NiSe3O9 [P21/c] by ML-r²SCAN+U → ΔEf -0.74 eV atom⁻¹
AgRh2Ca5 [I4/mcm] by ML-DFT (r2SCAN) → ΔEf -0.34 eV atom⁻¹
Hf3Na2Rb3K6CsO12 [P21/c] by ML-r²SCAN+rVV10 → ΔEf -2.32 eV atom⁻¹
Bi2NiV2TiO12 [P42/mnm] by ML-r²SCAN+rVV10 → ΔEf -2.01 eV atom⁻¹
Sc4SbI5 [C2/m] by ML-r²SCAN+D4 → ΔEf -1.26 eV atom⁻¹
TaSr2S4 [I4/mmm] by ML-r²SCAN+rVV10 → ΔEf -1.88 eV atom⁻¹
BaSr2Mg2 [Cmcm] by ML-DFT (r2SCAN) → ΔEf -0.01 eV atom⁻¹
Ba16As16Pd7Pt [R3m] by ML-DFT-PBEsol → ΔEf -1.02 eV atom⁻¹
Tl2SiAg2Sb2Te6 [I4mm] by ML-r²SCAN+rVV10 → ΔEf -0.12 eV atom⁻¹
Ir2AlV2 [P-6m2] by ML-DFT (r2SCAN) → ΔEf -0.61 eV atom⁻¹
Sn7Pt12Hf2 [P-3] by ML-DFT (r2SCAN) → ΔEf -0.62 eV atom⁻¹
BeMnP [Pnma] by ML-DFT-PBEsol → ΔEf -0.44 eV atom⁻¹
Ca2CuO6S [Pmma] by ML-DFT (r2SCAN) → ΔEf -2.19 eV atom⁻¹
WMg2Ba3O3 [P4/nmm] by ML-r²SCAN+rVV10 → ΔEf -1.77 eV atom⁻¹
Tm3Te4 [C2/m] by ML-r²SCAN+rVV10 → ΔEf -1.60 eV atom⁻¹
Hf4Te3 [I4/mmm] by ML-DFT (r2SCAN) → ΔEf -0.68 eV atom⁻¹
Na5Ba3Rh4Ni4O24 [P-42m] by ML-DFT (r2SCAN) → ΔEf -1.39 eV atom⁻¹
Na2TeO3 [P21/c] by ML-DFT (r2SCAN) → ΔEf -1.62 eV atom⁻¹
Hf4Zr8N13 [Pm] by ML-DFT (r2SCAN) → ΔEf -1.92 eV atom⁻¹
Bi3In3Sr [R-3] by ML-r²SCAN+rVV10 → ΔEf -0.28 eV atom⁻¹
Be8V7Fe [Pm-3m] by ML-DFT (r2SCAN) → ΔEf -0.10 eV atom⁻¹
Al3LaTe6 [P21/c] by ML-r²SCAN+rVV10 → ΔEf -0.84 eV atom⁻¹
AuPt3Se4I2F2 [P1] by ML-rev-vdW-DF2 → ΔEf -0.46 eV atom⁻¹
Pd9ZrCa2 [P4/mmm] by ML-DFT (r2SCAN) → ΔEf -0.64 eV atom⁻¹